Surrogate-model predictions

ML-estimated r2SCAN+rVV10 predicts that a film of hexagonal WC(10$\bar{1}$0) on cubic RbCl(100) (remark: this method failed a lab check: work of separation) has a work of interfacial separation of 0.3 J/m². ML-estimated r2SCAN+rVV10 predicts that a film of tetragonal CuMnAs(001) on cubic Co$_2$MnSi(211) has a work of interfacial separation of 3.3 J/m². ML-estimated r2SCAN+rVV10 gives a film of hexagonal TaSi$_2$(0001) on D03 Fe$_3$Si(100) a work of interfacial separation of 4.7 J/m². ML-estimated r2SCAN+rVV10 gives a film of bct In(110) on tetragonal NbRu(110) a work of interfacial separation of 2.8 J/m². ML-estimated r2SCAN+rVV10 gives a film of cubic PdCu$_3$(110) on β-DyH$_2$(110) a work of interfacial separation of 2.8 J/m². ML-estimated r2SCAN+rVV10 predicts that a film of tetragonal TeO$_2$(110) on rhombohedral YI$_3$(0001) has a work of interfacial separation of 0.2 J/m². ML-estimated r2SCAN+rVV10 gives a film of cubic ScAl$_3$(100) on hexagonal LaCu$_2$(10$\bar{1}$1) a work of interfacial separation of 2.5 J/m². ML-estimated r2SCAN+rVV10 gives a film of orthorhombic PbCl$_2$(101) on hexagonal Sc$_2$O$_2$S(0001) a work of interfacial separation of 0.4 J/m². ML-estimated r2SCAN+rVV10 predicts that Li$_2$SiO$_3$(100) with a V(110) overlayer (remark: this method failed a lab check: a work of adhesion's change between two substrates) has a work of separation (WoS) of 0.9 J/m². ML-estimated r2SCAN+rVV10 predicts that a film of CsCl-type HoRh(110) on orthorhombic perovskite SrNbO$_3$(100) has a work of interfacial separation of 2.5 J/m². ML-estimated r2SCAN+rVV10 gives I-42d CdGeAs2(100) on I-42d MgGeP2(001) a work of interfacial separation of 1.6 J/m².